Estimates for ideal, clean interfaces

compound, theory, remark, result
tetragonal tantalum dioxide (110) covered by cubic TmAu (100), ML-predicted r2SCAN+rVV10, -, ideal work of separation (W_sep) 2.78 J/m^2
Pm-3m RbCaF3(100) on Fm-3m Li3Sb(100), ML-predicted r2SCAN+rVV10, -, ideal work of separation (W_sep) 1.14 J/m^2
hexagonal lanthanum fluoride selenide (10-10) covered by pyrite-type ruthenium diselenide (100), ML-predicted r2SCAN+rVV10, -, ideal work of separation (W_sep) 0.71 J/m^2
Pnma SrRuO3(010) on Cmcm TiSi2(010), ML-predicted r2SCAN+rVV10, -, ideal work of separation (W_sep) 4.34 J/m^2
antifluorite sodium telluride (111) covered by B2 ErMg (111), ML-predicted r2SCAN+rVV10, this method failed a lab check: work of separation, ideal work of separation (W_sep) 0.89 J/m^2
Cd(0001) on Li2SiO3(100) (lithium metasilicate structure), ML-predicted r2SCAN+rVV10, this method failed a lab check: a work of adhesion's change between two substrates, separation work 0.3 J/m^2
cubic TiRu (111) covered by tetragonal Y2BiO2 (103), ML-predicted r2SCAN+rVV10, -, ideal work of separation (W_sep) 2.4 J/m^2
cubic TaIr3 (111) covered by L12 VIr3 (111), ML-predicted r2SCAN+rVV10, -, ideal work of separation (W_sep) 6.47 J/m^2
tetragonal barium triselenide (100) covered by tetragonal dinickel boride (110), ML-predicted r2SCAN+rVV10, this method failed a lab check: work of separation, ideal work of separation (W_sep) 2.66 J/m^2
AuCu3-type TmIn3 (111) covered by cubic cobalt disilicide (111), ML-predicted r2SCAN+rVV10, -, ideal work of separation (W_sep) 2.28 J/m^2
tetragonal digallium pentatelluride (101) covered by orthorhombic Ti6Ge5 (010), ML-predicted r2SCAN+rVV10, this method failed a lab check: work of separation, ideal work of separation (W_sep) 1.72 J/m^2
cubic zinc selenide (111)B covered by tetragonal potassium tetrachloropalladate(II) (100), ML-predicted r2SCAN+rVV10, -, ideal work of separation (W_sep) 0.47 J/m^2
monoclinic zirconium trisulfide (001) covered by hexagonal rhenium (10-10), ML-predicted r2SCAN+rVV10, this method failed a lab check: work of separation, ideal work of separation (W_sep) 2.24 J/m^2
Fm-3m ScSb(100) on I4/mmm La2BiO2(101), ML-predicted r2SCAN+rVV10, -, ideal work of separation (W_sep) 0.86 J/m^2
rhombohedral RbDyO2 (0001) covered by tetragonal dititanium nitride (111), ML-predicted r2SCAN+rVV10, this method failed a lab check: work of separation, ideal work of separation (W_sep) 0.46 J/m^2
P42/mnm RuO2(101) on Immm V3B4(001), ML-predicted r2SCAN+rVV10, -, ideal work of separation (W_sep) 4.39 J/m^2
scandium (0001) in contact with B-terminated aluminium diboride-structured magnesium diboride (0001), ML-predicted r2SCAN+rVV10, "this method has passed no lab check, and failed one on pairs that react", separation work 5.94 J/m^2
cubic silicon (110) covered by hexagonal beryllium (0001), ML-predicted r2SCAN+rVV10, this method failed a lab check: work of separation, ideal work of separation (W_sep) 2.32 J/m^2
Pm-3m NbRh3(110) on I4/mmm HfH2(112), ML-predicted r2SCAN+rVV10, -, ideal work of separation (W_sep) 3.79 J/m^2
cubic calcium sulfide (100) covered by cubic sodium bromide (100), ML-predicted r2SCAN+rVV10, -, ideal work of separation (W_sep) 0.74 J/m^2
orthorhombic silver selenate (001) covered by hexagonal zirconium (10-11), ML-predicted r2SCAN+rVV10, this method failed a lab check: work of separation, ideal work of separation (W_sep) 6.78 J/m^2
hexagonal InGaO3 (0001) covered by tantalum nitride (10-10) (P-6m2), ML-predicted r2SCAN+rVV10, this method failed a lab check: work of separation, ideal work of separation (W_sep) 1.11 J/m^2
AlB2-type ThNi2 (0001) covered by tetragonal chromium dioxide (110), ML-predicted r2SCAN+rVV10, -, ideal work of separation (W_sep) 3.81 J/m^2
cubic gallium arsenide (111)A covered by AlB2-type ThNi2 (0001), ML-predicted r2SCAN+rVV10, this method failed a lab check: work of separation, ideal work of separation (W_sep) 2.68 J/m^2